Within ML-r2SCAN, the Ti-Cu-Au compound TiCuAu2 (Cm, no. 8) is found to have a reflectance at the local minimum of the reflection spectrum of 45 %.